hexagonal CaMg$_{2}$N$_{2}$ in P6$_{3}$/mmc, (0001)-oriented surface by ML-DFT-r2SCAN => ionization energy 3.15 eV
monoclinic Rb$_{3}$LaCaHfO$_{6}$ in C2, (001)-oriented surface by ML-DFT-r2SCAN => ionization energy 1.71 eV
KBa2AlTe4 in Pnma, (100) surface by ML-r2SCAN+rVV10 => ionization energy 4.46 eV
Ba2LaInSe4 in P2/m, (111) surface by ML-r2SCAN+rVV10 => ionization energy 3.59 eV
Nd2O3 in Ia-3, (111) surface by ML-DFT-r2SCAN (remark: 4f levels left out) => ionization energy 5.24 eV
orthorhombic Rb$_{2}$HfO$_{3}$ in Cmcm, (100)-oriented surface by ML-r2SCAN+rVV10 => ionization energy 3.55 eV
monoclinic W$_{3}$S$_{7}$ in P2, (001)-oriented surface by ML-r2SCAN+rVV10 => ionization energy 5.67 eV
monoclinic U$_{2}$B$_{2}$O$_{9}$ in P2$_{1}$/c, (10$\bar{2}$)-oriented surface by ML-DFT-r2SCAN => ionization energy 7.67 eV
rhombohedral (H$_{3}$O)NH$_{4}$Ge$_{2}$I$_{6}$ in R3, (11$\bar{2}$0)-oriented surface by ML-DFT-r2SCAN => ionization energy 5.59 eV
monoclinic Zn$_{2}$TeO$_{5}$ in C2/c, (100)-oriented surface by ML-DFT-r2SCAN => ionization energy 6.97 eV
Mg2NH in I41/amd, (112) surface by ML-DFT-r2SCAN => ionization energy 4.08 eV
rhombohedral SrCdAt$_{4}$ in R32, (10$\bar{1}$7)-oriented surface by ML-DFT-r2SCAN => ionization energy 6.08 eV
Na2MgGeS4 in Pmn21, (010) surface by ML-r2SCAN+rVV10 => ionization energy 5.35 eV
NaLaYTa3O11 in C2, (10-1) surface by ML-DFT-r2SCAN => ionization energy 6.53 eV
orthorhombic CsY$_{2}$CuSe$_{4}$ in Cmcm, (130)-oriented surface by ML-r2SCAN+rVV10 => ionization energy 4.30 eV
HoSI in R-3m, (01-12) surface by ML-r2SCAN+rVV10 (remark: 4f levels left out) => ionization energy 6.46 eV